Rough figures, taken from calculations and perturbed at random.

Evaluating the association energy (neutral defects, energy cost of separating the pair) for In on Ge's site next to S on Ge's site in diamond-cubic Ge (Fd-3m) with approximate hybrid DFT (HSE06) gives 1.62 eV.
The entry for Sb for Ge in the film (site 5, with 2 Ti, 2 Ge and 2 Si as neighbours) at a contact of amorphous Ti0.50(Si,Ge)0.50 on Si0.5Ge0.5, wide sample 9 records the approximate r2SCAN (VASP, relaxed) electron injection barrier shift as 0.0 eV.
The approximate r2SCAN+rVV10 with HSE06 band edges prediction for the ΔE_v (HfNCl relative to BiClTe) of a bilayer with BiClTe on top of hafnium nitride chloride (remark: this method failed a lab check: barrier for holes) is -1.07 eV.
For the ΔE_c (In₀.₆₈₇₅Ga₀.₃₁₂₅Sb relative to In₀.₃₇₅Al₀.₆₂₅As₀.₁₈₇₅Sb₀.₈₁₂₅) for the In₀.₃₇₅Al₀.₆₂₅As₀.₁₈₇₅Sb₀.₈₁₂₅/Ga₀.₃₁₂₅In₀.₆₈₇₅Sb heterojunction, pseudomorphic on InAs₀.₅Sb₀.₅(001), the approximate HSE06 + spin-orbit coupling value is -0.84 eV.
The approximate r2SCAN with hybrid band edges prediction for the ΔE_c (Ta₀.₈Hf₀.₂O₂.₀₆N₀.₂₃ relative to GaN) of amorphous Ta0.8Hf0.2O2.06N0.23 on GaN (remark: a learned potential made the glass; this method failed a lab check: barrier for electrons) is 0.8 eV.
The approximate hybrid DFT (HSE06) prediction for the association energy (Ga_Sn (q = +1) + N_O (q = -1) → (Ga_Sn-N_O) (q = 0), energy cost of separating the pair) of a Ga-for-Sn substitution neighboring a N-for-O substitution in alpha-SnO (P4/nmm, no. 129) is about 0.62 eV.
